Machine-learning estimates, not calculations

β-Si3N4, Ge_Si-Sn_Si complex; ML-predicted HSE06; binding energy (Fermi level at the valence band's top) -0.09 eV